Approximate values: calculated results with some random noise added.

The approximate HSE06 hybrid DFT functional places the E_b for Fermi level at the valence band maximum (positive means attraction) for Mg_Si–P_Si in 4H-carborundum at about 0.1 eV.
Approximate HSE06 hybrid DFT E_b for Fermi level in the middle of the gap (positive means attraction) for F_S–Se_S in molybdenite (moly disulfide) (P6₃/mmc) (remark: F_S–Se_S(0) has its parts in two layers): -0.19 eV.
This section concerns F_N–Sn_Ga in alpha-gallium mononitride, whose E_b for F_N²⁺ + Sn_Ga¹⁺ ⇌ (F_N-Sn_Ga)³⁺ (positive means attraction) in approximate HSE06 hybrid DFT is about -1.4 eV.
Approximate PBE0 | Al_Hf–Zr_Hf in baddeleyite-type hafnium(IV) oxide (remark: the host may rearrange around Al_Hf–Zr_Hf(+1); the host may rearrange around Al_Hf(+1)) | E_b for Al_Hf¹⁺ + Zr_Hf⁰ ⇌ (Al_Hf-Zr_Hf)¹⁺ (positive means attraction) | -0.34 eV
In the case of Li_Zn–Zn_Ga in indium gallium zinc oxide (P2/m, chemically ordered alloy), the E_b for Li_Zn⁰ + Zn_Ga⁰ ⇌ (Li_Zn-Zn_Ga)⁰ (positive means attraction) from approximate HSE06 hybrid DFT is 0.08 eV.
For the E_b for vanadium_Si¹⁺ + Cᵢ²⁺ ⇌ (vanadium_Si-Cᵢ)³⁺ (positive means attraction) for a pair made of vanadium on the silicon site and the carbon self-interstitial in 4H-carborundum (P6₃mc), the approximate HSE06 hybrid DFT value is 0.4 eV.
System: O_N–Hᵢ in sinoite (disilicon dinitride oxide); functional: approximate r2SCAN meta-GGA; E_b for O_N¹⁺ + Hᵢ¹⁻ ⇌ (O_N-Hᵢ)⁰ (positive means attraction): 3.04 eV.
The entry for Ge_Zr–Mg_Zr in monoclinic zirconium(IV) oxide (P2₁/c) records the approximate HSE06 hybrid DFT E_b for Ge_Zr⁰ + Mg_Zr²⁻ ⇌ (Ge_Zr-Mg_Zr)²⁻ (positive means attraction) as about -0.04 eV.
With the approximate HSE06 hybrid DFT functional, the E_b for O_C⁰ + Ti_Si⁰ ⇌ (O_C-Ti_Si)⁰ (positive means attraction) for O_C–Ti_Si in 4H-carborundum works out to about 1.45 eV.
For reference, the approximate PBE0 E_b for Ca_Y¹⁺ + Ge_Y¹⁺ ⇌ (Ca_Y-Ge_Y)²⁺ (positive means attraction) for Ca_Y–Ge_Y in cubic yttrium sesquioxide (remark: the host may rearrange around Ca_Y(+1)) is about 0.85 eV.
Next is Si_In–Si_In in bixbyite diindium trioxide (Ia-3), where approximate HSE06 hybrid DFT puts the E_b for Fermi level at the host's own trapped hole's level (positive means attraction) at 0.73 eV.
Using approximate HSE06 hybrid DFT, we find that the E_b for Si_Sb¹⁻ + V_Sb¹⁻ ⇌ (Si_Sb-V_Sb)²⁻ (positive means attraction) for Si on Sb's site next to a vacancy of Sb in zinc-blende GaSb (F-43m) (remark: Si_Sb–v_Sb(-2) can rearrange into a lower defect; the host may rearrange around Si_Sb–v_Sb(-2); Si_Sb–v_Sb can rearrange into a lower defect; v_Sb(-1) can rearrange into a lower defect; v_Sb can rearrange into a lower defect) is 0.24 eV.
